Pb3P1.85Sb0.15S8 has an ML-estimated band gap energy of approximately 2.28 electron volts. CdAl2.8Ga1.2As4S has an ML-estimated band gap energy of approximately 1.43 electron volts. SrAl2Ge0.4C1.6 [P-3m1, #164] has an ML-estimated a lattice parameter of approximately 0.3863 nm. CsInO2 has an ML-estimated band gap energy of approximately 3.54 electron volts. Fe3Ge2Ta2 has an ML-estimated H_V of approximately 5.2 GPa. Ga2O13Se5 has an ML-estimated formation enthalpy of approximately -1.21 eV per atom. AgF4Nd [P-6, #174] has an ML-estimated formation enthalpy of approximately -3.38 eV per atom. BiMo3 has an ML-estimated formation enthalpy of approximately 0.16 eV per atom. ZrCrP has an ML-estimated thermal conductivity κ of approximately 9 W/(m K). CuF2H8N2Na4O2 has an ML-estimated average atomic volume of approximately 11.47 Å³ per atom. Ti2In [P-6m2] has an ML-estimated a lattice parameter of approximately 0.3859 nm. CsH3(SO3)2 has an ML-estimated band gap energy of approximately 5.77 electron volts.